| compound | space group | case | method | remark | result |
|---|---|---|---|---|---|
| amorphous Sr37La33Al30 oxide | - | - | ML-r2SCAN meta-GGA | a learned potential made the glass | predicted Eg including tail states 3.70 eV |
| strontium yttrate | Pnma | - | ML-r2SCAN meta-GGA | without LO-TO splitting | ω_max(Γ) 622 cm⁻¹ |
| non-crystalline Sb₀.₂₉Se₀.₅₃S₀.₁₈ | - | - | ML-r2SCAN with HSE06's shift | a learned potential made the glass; this method failed a lab check | predicted optical band gap (Tauc) 1.28 eV |
| cubic ZnS (110)/cubic La₂O₃ (110) heterostructure | - | - | ML-r2SCAN+rVV10 with HSE06 band edges | - | valence band offset of the film with respect to the substrate 1.40 eV |
| C₂₂H₂₆Br₂N₂O₂ | P-1 | - | ML-r2SCAN+rVV10 | - | formation energy from the elements -0.12 eV per atom |
| CaTi₂O₅ | Pbam | Li substitutional on Ca | ML-r2SCAN with HSE06 band edges | further charges may be stable | ε(0/-1) − Ev 1.06 eV |
| amorphous As14Ga10S55Se21 | - | - | ML-HSE06 hybrid DFT | a learned potential made the glass | predicted band gap (tail states excluded) 2.18 eV |
| a-SiO₂/a-HfO₂ heterostructure with a ternary oxide interlayer of 75 cation% Ge and 25 cation% Sm | - | - | ML-r2SCAN meta-GGA | a learned potential made the glass; this method failed a lab check; the HfO2 is largely crystalline | ΔVt -0.169 V |